{"compound": "Ga10Hg2As8S5", "space_group": "Pnma", "method": "ML-r²SCAN and r²SCAN+rVV10", "optical permittivity ε_opt": 9.4}